Properties predicted by machine learning for possibly hypothetical materials

With ML-r2SCAN with HSE06's shift, we obtain for Hf₁₇.₈La₈.₈Si₃.₇W₃.₄O₆₆.₃ glass (remark: a learned potential made the glass; this method failed a lab check) a predicted Tauc optical gap of 4.53 eV. Calculations on amorphous Sb33Se40Te27 with ML-r2SCAN with HSE06's shift (remark: a learned potential made the glass; this method failed a lab check) yield a predicted Tauc optical gap of 0.93 eV. With ML-r2SCAN with HSE06's shift, we obtain for amorphous Si75Y25 oxide (remark: a learned potential made the glass; this method failed a lab check) a predicted Tauc optical gap of 6.60 eV. With ML-r2SCAN with HSE06's shift, we obtain for Bi₁₇.₃Ta₁₃.₅La₃.₈O₆₅.₄ glass (remark: a learned potential made the glass; this method failed a lab check) a predicted Tauc optical gap of 3.86 eV.